Rough figures, taken from calculations and perturbed at random

approximate DFT-HSE06 predicts that a $\mathrm{H_{i}}$-$\mathrm{Mg_{C}}$ pair in diamond (C) has a pair binding energy (> 0 is attractive) for E$_{F}$ at midgap of 3.65 eV.
approximate DFT-HSE06 gives a $\mathrm{C_{i}}$-$\mathrm{S_{C}}$ pair in 4H-SiC (P6$_{3}$mc, No. 186) (remark: S_C–C_i(+2) is lower with its parts further apart) a pair binding energy (> 0 is attractive) for ($\mathrm{S_{C}}$-$\mathrm{C_{i}}$)$^{2+}$ formed from $\mathrm{S_{C}}^{2+}$ + $\mathrm{C_{i}}^{0}$ of -0.82 eV.
approximate DFT-HSE06 gives Nb on Hf's site next to Sr on Hf's site in monoclinic HfO2 (P21/c) a pair binding energy (> 0 is attractive) for ($\mathrm{Nb_{Hf}}$-$\mathrm{Sr_{Hf}}$)$^{1-}$ formed from $\mathrm{Nb_{Hf}}^{1+}$ + $\mathrm{Sr_{Hf}}^{2-}$ of 0.56 eV.
approximate DFT-HSE06 gives Te on As's site next to a vacancy of As in CuAu-I ordered InGaAs2 (P-4m2) (an ordered alloy) a pair binding energy (> 0 is attractive) for ($\mathrm{Te_{As}}$-$\mathrm{V_{As}}$)$^{0}$ formed from $\mathrm{Te_{As}}^{1+}$ + $\mathrm{V_{As}}^{1+}$ + 2 e⁻ of 0.16 eV.
approximate DFT-HSE06 gives a $\mathrm{Sc_{Ga}}$-$\mathrm{Cd_{Ga}}$ pair in hexagonal GaN a pair binding energy (> 0 is attractive) for ($\mathrm{Cd_{Ga}}$-$\mathrm{Sc_{Ga}}$)$^{0}$ formed from $\mathrm{Cd_{Ga}}^{0}$ + $\mathrm{Sc_{Ga}}^{0}$ of 0.33 eV.
approximate DFT-HSE06 gives a $\mathrm{V_{O}}$-$\mathrm{V_{O}}$ pair in rutile GeO$_{2}$ (remark: v_O–v_O(+4) may not be converged) a pair binding energy (> 0 is attractive) for E$_{F}$ at the VBM of -0.53 eV.
approximate DFT-HSE06 predicts that a $\mathrm{V_{O}}$-$\mathrm{V_{O}}$ pair in baddeleyite (ZrO$_{2}$) has a pair binding energy (> 0 is attractive) for ($\mathrm{V_{O}}$-$\mathrm{V_{O}}$)$^{1+}$ formed from $\mathrm{V_{O}}^{0}$ + $\mathrm{V_{O}}^{1+}$ of -0.24 eV.
approximate DFT-HSE06 gives a $\mathrm{F_{i}}$-$\mathrm{Se_{Si}}$ pair in diamond cubic Si a pair binding energy (> 0 is attractive) for ($\mathrm{Se_{Si}}$-$\mathrm{F_{i}}$)$^{1+}$ formed from $\mathrm{Se_{Si}}^{0}$ + $\mathrm{F_{i}}^{1+}$ of 1.71 eV.
approximate DFT-HSE06 gives Ga on As's site next to Mg on Ga's site in zinc-blende GaAs (F-43m) a pair binding energy (> 0 is attractive) for E$_{F}$ at the VBM of 0.99 eV.
approximate DFT-HSE06 predicts that a $\mathrm{H_{i}}$-$\mathrm{O_{S}}$ pair in 2H-MoS$_{2}$ (P6$_{3}$/mmc, No. 194) has a pair binding energy (> 0 is attractive) for ($\mathrm{O_{S}}$-$\mathrm{H_{i}}$)$^{1+}$ formed from $\mathrm{O_{S}}^{0}$ + $\mathrm{H_{i}}^{1+}$ of 0.94 eV.
approximate DFT-HSE06 predicts that a $\mathrm{O_{i}}$-$\mathrm{Y_{Al}}$ pair in alpha-Al$_{2}$O$_{3}$ (R-3c, No. 167) (remark: the host may rearrange around O_i(+2)) has a pair binding energy (> 0 is attractive) for E$_{F}$ at the VBM of 0.38 eV.
approximate DFT-HSE06 gives a $\mathrm{V_{B}}$-$\mathrm{Si_{B}}$ pair in BN (F-43m, No. 216) a pair binding energy (> 0 is attractive) for E$_{F}$ at the VBM of -0.42 eV.